Estimated by a model fitted to DFT

ML-HSE06 run on rock-salt MgO, Ag on Mg's site next to Ca on Mg's site finished: stabilization energy of the pair in Ag_Mg(+1) + Ca_Mg(0) → Ag_Mg–Ca_Mg(+1) = 0.08 eV
surrogate HSE06 run on zinc-blende GaAs, N_i defect directly beside a single Zr atom replacing Ga finished: complex binding energy for total charge +1 = 0.43 eV
surrogate HSE06 run on 4H-SiC [P63mc], Sb at a site normally held by C and O at a site normally held by C side by side (remark: shallow levels aren't counted) finished: +3/+1 ionization level above the VBM = 1.28 eV
surrogate HSE06 run on hafnon, HfSiO4, complex of one Si atom in place of a host Hf atom and the Zn_Hf substitutional defect at nearest-neighbour separation (remark: shallow levels aren't counted) finished: (-1/-2) level measured from the valence band maximum = 1.52 eV
ML-estimated HSE06 run on monoclinic ZrO2, Ta at a site normally held by Zr adjacent to a single Re atom replacing Zr finished: Fermi-level-dependent binding energy at the host's own trapped hole's level = -0.34 eV
ML-r2SCAN run on Ga2O3 [C2/m], +3 state of mobile interstitial Bi, β-phase finished: energy barrier for diffusion (excluding formation) = 1.37 eV
surrogate HSE06 run on monoclinic HfO2, complex of fluorine on the oxygen site and rhenium on the hafnium site finished: equilibrium binding energy at mid-gap = -0.33 eV
ML-estimated HSE06 run on zinc-blende GaP [F-43m], nearest-neighbor pair of an oxygen interstitial and rhenium on the gallium site finished: stabilization energy of the pair in Re_Ga(-1) + O_i(0) → Re_Ga–O_i(-1) = 0.27 eV